Throughout this document, values are a machine-learned model's estimates of what the named functional would produce, not calculations or measurements. Some random noise has been added.

System: the S_Si substitutional defect placed at the HfSn-on-SiGe(110) interface (remark: an idealized interface); functional: ML-r2SCAN; segregation energy (minimum dopant energy over interface sites minus its energy within the semiconductor): -3.2 eV.
As for a single In atom replacing Si at the buried interface of Ca5Ge3 (relaxed from COD 1525750)-covered Si(110) (remark: an idealized interface), the segregation energy (negative when the best interface site is more stable than a site inside the semiconductor) with ML-r2SCAN comes out at about -1.2 eV.
If ML-r2SCAN is used for an interstitial Pd atom at the boundary between Si(001) and a film of WC (WC type) (remark: an idealized interface), the resulting interfacial segregation energy (energy at the preferred interface site, taking the semiconductor interior as zero) is -1.3 eV.
Method: ML-r2SCAN; property: bulk-to-interface transfer energy (dopant energy at the best interface site minus that in the semiconductor); structure: a single F interstitial sitting between the Mo3Ge film and the Si(110) surface (remark: an idealized interface); value: -1.5 eV.
In ML-r2SCAN, the segregation energy (negative when the best interface site is more stable than a site inside the semiconductor) associated with interstitial N at the plane of contact between Pt7Cu and Si(110) (remark: an idealized interface) is about -2.2 eV.
For the N_Si substitutional defect at the interface that Si(110) forms with HfRu (remark: an idealized interface), the ML-r2SCAN segregation energy per dopant atom is -3.1 eV.
We consider the B interstitial at the Ti5Ge3/SiGe(110) interface (remark: an idealized interface), for which the ML-r2SCAN interface segregation energy (referenced to the dopant inside the semiconductor, negative if the best interface site attracts it) is -3.2 eV.
The short answer is that the ML-r2SCAN interface segregation energy (lowest-energy interface site minus semiconductor bulk site) for one Nb atom in an interstitial position at the Ni2Ge (Co2Si type)/Si(110) interface (remark: an idealized interface) is about -2.4 eV.
For YS on SiGe(001) with the Ni_i defect at the interface (remark: an idealized interface), the interfacial segregation energy at the ML-r2SCAN level of theory is -1.1 eV.
ML-r2SCAN predicts the segregation energy (dopant energy at the best interface site minus that inside the semiconductor) for N on a host lattice site in the interfacial region of CuZn/Ge(001) (remark: an idealized interface) to be -1.49 eV.
The bulk-to-interface transfer energy (dopant energy at the best interface site minus that in the semiconductor) that ML-r2SCAN assigns to the amorphous Al0.5Ca0.5O0.91N0.23/Si3Ge(001) interface with a single In atom replacing Si (remark: an idealized interface; a learned potential made the glass) is -0.3 eV.
Our ML-r2SCAN estimate of the segregation energy (best interface site versus semiconductor bulk, negative values favour pile-up) for the Bi_Ge substitutional defect at the interface of Y3Si5 on Ge(001) (remark: an idealized interface) is -1.6 eV.
